Output of a DFT surrogate for known or invented materials

formula; space group; case; functional; remark; result
GaSb0.5625As0.4375/In0.625Al0.375As0.6875Sb0.3125 interface, (001) orientation, at the in-plane lattice constant of InP0.8125Sb0.1875; -; -; ML-HSE06+SOC; this method failed a lab check; hole barrier from GaAs0.4375Sb0.5625 into In0.625Al0.375As0.6875Sb0.3125 0.28 eV
HgCdO2(11-1)/Ba2ZnAs2(110) stack, fit 2; -; -; ML-r²SCAN+rVV10 with HSE06 band edges; -; hole barrier from HgCdO2 into Ba2ZnAs2 -2.01 eV
Sr3In2P4; C2/c; -; ML-r2SCAN; -; optical permittivity ε_opt 8.1
ordered Sr0.5Ca2.5PbBr8; Cm, No. 8; -; ML-HSEsol; -; estimated VBM–CBM gap 4.66 eV
Au5AgZrMg3(100) surface; P-4m2, No. 115; -; ML-r2SCAN; -; electron work function 4.26 eV
ZnGa6SnSb8; F-43m; (110) surface; ML-r2SCAN; -; IP 4.66 eV
I4/mmm Ba4As2O(101) on P4/nmm LaCuOSe(101), fit 2; -; -; ML-r²SCAN+rVV10 with HSE06 band edges; -; hole barrier from Ba4As2O into LaCuOSe 0.72 eV
V4GaNaRb4O14; P-4, No. 81; -; ML-r²SCAN+U; -; G-modulus 14.5 GPa
amorphous Al0.67La0.27Hf0.06O1.375N0.103; -; -; ML-r²SCAN with HSE06's shift; "a learned potential made the glass; this method failed a lab check"; estimated Tauc optical gap 5.19 eV
Re2Ta2ScC4(01-12) surface; P-3m1, No. 164; -; ML-r2SCAN; -; surface formation energy 2.20 J m⁻²
crystalline AgIr on amorphous Al2O3 with 7 O/nm² between them; -; -; ML-r2SCAN; "a learned potential made the glass; this method failed a lab check"; effective workfunction Φ_eff 6.25 eV
Mn3Te4(101) surface; P-1, No. 2; -; ML-r2SCAN; -; surface formation energy 0.29 J m⁻²